hexagonal Be1 Bi3 S7 Sc1 [P63, #173] | ML-r2SCAN shifted to the HSE06 gap | n (E ∥ c, λ = 589 nm): 3.38
tetragonal Ag1 Hf1 N1 O1 [P4/mmm, #123] | ML-r2SCAN shifted to the HSE06 gap | n (E ∥ c, λ = 589 nm): 2.76
monoclinic F5 Hg1 Pd1 [C2/c, #15] | ML-r2SCAN shifted to the HSE06 gap | n (E ∥ c, λ = 589 nm): 2.63
tetragonal Ag1 I4 K1 Mn1 [I-4, #82] | ML-r2SCAN+U+rVV10 shifted to the HSE06 gap | n (E ∥ c, λ = 589 nm): 1.98
BaSrU2Pd2O12 [P312] | ML-r2SCAN shifted to the HSE06 gap | n (E ∥ c, λ = 589 nm): 2.12
KHgYBr6 [P-31c] | ML-r2SCAN+rVV10 shifted to the HSE06 gap | n (E ∥ c, λ = 589 nm): 1.90
trigonal C2 Mn1 O6 Sr1 [P-31c, #163] | ML-r2SCAN shifted to the HSE06 gap | n (E ∥ c, λ = 589 nm): 1.56
monoclinic Ca1 O6 Sn1 Ti2 [P21/m, #11] | ML-r2SCAN shifted to the HSE06 gap | n (E ∥ c, λ = 589 nm): 2.60
tetragonal Br5 I1 Na2 Zr1 [I4mm, #107] | ML-r2SCAN+rVV10 shifted to the HSE06 gap | n (E ∥ c, λ = 589 nm): 2.06
orthorhombic Al3 Ca1 N4 Na1 [Imm2, #44] | ML-r2SCAN shifted to the HSE06 gap | n (E ∥ c, λ = 589 nm): 2.11
tetragonal Ag4 Bi15 Ca32 Co5 [I-4, #82] | ML-r2SCAN shifted to the HSE06 gap + SOC | n (E ∥ c, λ = 589 nm): 3.56
trigonal Cl8 H12 Ni1 O6 [P-3c1, #165] | ML-r2SCAN+rVV10 shifted to the HSE06 gap | n (E ∥ c, λ = 589 nm): 1.68